A fitted model's guesses for real and hypothetical materials (not first-principles results)

Ba₂SnO₄(001) [I4/mmm]/LaCuOSe(101) [P4/nmm] stack
functional: ML-r²SCAN+rVV10
remark: this method failed a lab check
work of separation per unit area: 0.82 J/m2

Bi2 Fe1 Ni1 Ti2 (I4̄2d), (110) facet
functional: ML-r²SCAN
ionization potential: 4.20 eV

a-Al₂O₃-La₂O₃-SiO₂-TiO₂ (25 mol% SiO₂, 19.2 mol% La₂O₃ and 8.3 mol% TiO₂, balance Al₂O₃)
functional: ML-r²SCAN
remark: a learned potential made the glass
predicted electronic gap counting tail states: 3.64 eV

amorphous Ti0.9Zr0.1O1.22N0.52 on InGaAs2
functional: ML-r²SCAN with hybrid band edges
remark: a learned potential made the glass; this method failed a lab check
conduction band offset (insulator relative to the semiconductor): 1.06 eV

CaCuP (P63/mmc), F on P's site, in the growth that favours it most
functional: ML-r²SCAN with HSE06 band edges
remark: further charges may be stable
formation energy (EF = Eg/2): 2.97 eV

Os(101̄0) [P6₃/mmc]/CuAl₂(110) [I4/mcm] stack
functional: ML-r²SCAN+rVV10
remark: this method failed a lab check
work of separation per unit area: 4.90 J/m2

LaYO₃(100) [Pnma] on top of Ca₃BiN(100) [Pm3̄m], coincidence cell 2
functional: ML-r²SCAN+rVV10 with HSE06 band edges
valence band offset (film relative to the substrate): -4.31 eV

Rb2PbF6 (P-3m1), (0001) surface
functional: ML-r²SCAN+rVV10
ionization potential: 8.64 eV

Mg2InGa (P4/mmm), (113) surface
functional: ML-RPBE
ΔE_H (RPBE): 0.11 eV

PtHf on amorphous SiO2
functional: ML-r²SCAN
remark: a learned potential made the glass; this method failed a lab check
effective gate work function φm,eff: 3.84 eV

Pt5 Sc1 Si1 (P4/mmm), (001) facet
functional: ML-GGA-PBEsol
work function φ: 5.16 eV

a-Al₀.₉₅Y₀.₀₅O₁.₅
functional: an ML model of a learned potential
volumetric mass density: 3.09 g/cm^3

TaWTe (I422)
functional: ML-r²SCAN
K0: 64 GPa

junction between In₀.₅Ga₀.₅As₀.₉₃₇₅Sb₀.₀₆₂₅ and HgₓCd₁₋ₓS (x = 0.625), strained to InP (001)
functional: ML-HSE06 + SOC
remark: this method failed a lab check
conduction band offset (second layer relative to the first layer): -0.46 eV

Ag2 O7 W2 (C2/m), (110) facet, from the bulk band edges
functional: ML-r²SCAN
ionization potential: 6.63 eV

Fe2B2O5 (P-1), (01-1) surface, from the bulk band edges
functional: ML-HSE
ionization potential: 5.38 eV

orthorhombic Bi₂SiO₅ (Cmc2₁), Bi-on-Si antisite (Bi_{Si})
functional: ML-r²SCAN with HSE06 band edges
remark: further charges may be stable
charge-state transition level (0/-) referenced to the VBM: 1.27 eV

junction between In₀.₀₆₂₅Al₀.₅Ga₀.₄₃₇₅As and In₀.₅₆₂₅Al₀.₁₈₇₅Ga₀.₂₅As₀.₈₁₂₅P₀.₁₈₇₅, strained to GaP (001)
functional: ML-HSE06 + SOC
remark: this method failed a lab check
valence band offset (first layer relative to the second layer): -0.22 eV

La4Rh3 on GaN(0001)
functional: ML-r²SCAN with HSE06 band edges
remark: this method failed a lab check
ΦBn: 0.59 eV

Ni3Co on amorphous HfSiO4
functional: ML-r²SCAN
remark: a learned potential made the glass; this method failed a lab check
effective gate work function φm,eff: 4.52 eV

As2 O5 (Fdd2), (131) facet, from the bulk band edges
functional: ML-r²SCAN
ionization potential: 9.63 eV

Fe2 Ga8 Mo3 Nb2 (Immm)
functional: ML-r²SCAN
K0: 165 GPa

a-HfO₂-ZrO₂-La₂O₃-Sc₂O₃ (22.3 mol% ZrO₂, 6.7 mol% La₂O₃ and 5 mol% Sc₂O₃, balance HfO₂)
functional: ML-r²SCAN+rVV10
remark: a learned potential made the glass
Young modulus: 134 GPa

junction between LaAlₓY₁₋ₓO₃ (x = 0.25) and KNbO₃, strained to LaScO₃ (001)
functional: an ML model of a dielectric-dependent hybrid + SOC
remark: this method failed a lab check
valence band offset (first layer relative to the second layer): -0.27 eV

Th2SeS2 (Pbcn)
functional: ML-r²SCAN+rVV10
shear modulus: 40.8 GPa

Mn1 Ni3 O16 V6 (Ama2)
functional: ML-r²SCAN+U
mh*: 10.2 m0

Bi1 Se3 Y1 (R3c), (0001) facet
functional: ML-r²SCAN
surface energy per unit area: 0.32 J/m2

Nb₃Si₂(111) [P4/mbm] deposited on LiH(100) [Fm3̄m], coincidence cell 2
functional: ML-r²SCAN+rVV10 with HSE06 band edges
remark: this method failed a lab check
ΦBn: 1.14 eV

F6 Ge1 Sr1 (Fm3̄m)
functional: ML-r²SCAN
εs: 4.40

Sr3Ag7Sb4 (C2/m)
functional: ML-r²SCAN
electrical resistivity at 300 K: 61 μΩ·cm

PdCoO₂(011̄5) [R3̄m] deposited on Ba₃V₂O₈(011̄2) [R3̄m]
functional: ML-r²SCAN+rVV10 with HSE06 band edges
remark: this method failed a lab check
ΦBn: 1.84 eV

Ag4 B1 Sb2 Se2 Ti3 (P4mm)
functional: ML-r²SCAN
enthalpy of formation: -0.46 eV/atom